Formula  Space group  Case  Theory  Result
monoclinic ZnGe7SO7  Cc, monoclinic  temperature: 300  ML-r2SCAN+D3  κL (avg., isotopically pure, 300 K, r2SCAN-BTE) 3.12 W/(m·K)
cubic Li2CaSi  P-43m, cubic  for T = 300 K  ML-r2SCAN  κ_lat without phonon-isotope scattering 3.13 W/(m·K)
tetragonal SrGe2O5  P42/mcm, tetragonal  for T = 300 K  ML-r2SCAN  κ_lat without phonon-isotope scattering 5.3 W/(m·K)
orthorhombic SrCu2SnTe4  Ama2, orthorhombic  -  ML-r2SCAN  κL (avg., isotopically pure, 300 K, r2SCAN-BTE) 0.88 W/(m·K)